At the ML-r²SCAN level, hexagonal Ba4Sr8Mg3Ni6 (P6_3/mmc) shows a theoretical density of 3.91 g/cc. According to ML-r2SCAN+rVV10 and r2SCAN, monoclinic C3H4F3NO (P2_1/c) has a frequency of the strongest IR mode of 2647 1/cm. According to ML-r²SCAN, tetragonal BaSrAu (I4mm) has an imaginary dielectric function ε2 (interband only) at 0.5 eV of 27.8. According to ML-r2SCAN+rVV10, orthorhombic CuAu5Se3 (Pnma) has an ω_max of 230 1/cm. At the ML-r2SCAN+rVV10 shifted to the HSE06 gap level, triclinic Rb4LaY3Hf2Se12 (P-1) shows an absorption coefficient at 589 nm from direct transitions of 0.0 per μm. At the ML-r²SCAN level, CaAlIr (Imma) shows a ρ × λ (best axis) of 11.3 ×10⁻¹⁶ Ω m². At the ML-HSE level, tetragonal HoAgTe2 (P-42_1m) shows a below-gap reflectance of 0.256. According to ML-r2SCAN with HSE06 band edges, a Ti vacancy (V_Ti) in rhombohedral Sr2Ti7O16 (R-3) (in the growth that favours it most) (remark: further charges may be stable) has a defect formation energy of the +1 charge state for EF at the valence band edge of 4.15 eV.